In place of calculations or measurements, all entries below give a machine-learned model's estimate of what the named method would yield. Some random noise has been added.

The estimated HSE06 value of the trapping energy (energy released when the neutral cluster binds one more neutral interstitial) for the defect in Si made by adding the Zn interstitial to a dopant-vacancy complex of composition Se4V is about 1.0 eV.
For the Eb (neutral pair from neutral constituents, energy cost of separating the pair) for the Te-S pair (Te_{Sb}–Sᵢ) in GaSb-I, the estimated HSE06 value is 0.65 eV.
For Ir(111)/TaN(001) (rock salt structure) with C at 4.2 atoms per nm² between film and substrate (remark: not checked against measurements), the relaxed adhesion energy (work per area to split the interface, minimized over which surface keeps the impurity) at the estimated r²SCAN level of theory is 3.2 J/m2.
System: the F-B pair (F_O–B_Si) in sinoite (Si2N2O); functional: estimated HSE06; E_bind (positive = bound) for neutral defects: about 6.19 eV.
